Compound  Space group  Functional  Estimated band gap [eV]
NaLa2GaSe5  Cmc21, orthorhombic  ML-HSE06 hybrid DFT  1.7